Estimated by a model fitted to DFT

LiPd (0001) (P-6m2)/CoCr2O4 (100) (Fd-3m) junction
functional: ML-predicted r2SCAN+rVV10
remark: this method failed a lab check: work of separation
work of separation: 3.13 J/m²

TiN (001)/Bi2O3 (010) (bismite type)
functional: ML-predicted r2SCAN+rVV10
remark: this method failed a lab check: a work of adhesion's change between two substrates
work of separation: 0.85 J/m²

ZnSiAs2 (110) (I-42d)/Ga2AsP (100) (P-4m2) [zincblende (110)] junction
functional: ML-predicted r2SCAN+rVV10
work of separation: 1.9 J/m²

CaAgP (10-10) (P-62m)/Cs2SnCl6 (111) (Fm-3m) junction
functional: ML-predicted r2SCAN+rVV10
work of separation: 0.81 J/m²

Pnma IrSi(011) on 4H SiC(11-20)
functional: ML-predicted r2SCAN+rVV10
remark: this method failed a lab check: work of separation
work of separation: 2.87 J/m²

CoSi2 (111) (Fm-3m)/TaP (101) (I4_1md) junction
functional: ML-predicted r2SCAN+rVV10
work of separation: 2.89 J/m²

TbAs (100) (Fm-3m)/BiInO3 (100) (Pna2_1) junction
functional: ML-predicted r2SCAN+rVV10
remark: this method failed a lab check: work of separation
work of separation: 1.3 J/m²

Ho (10-10) (P6_3/mmc)/YIr2 (110) (Fd-3m) junction
functional: ML-predicted r2SCAN+rVV10
work of separation: 4.16 J/m²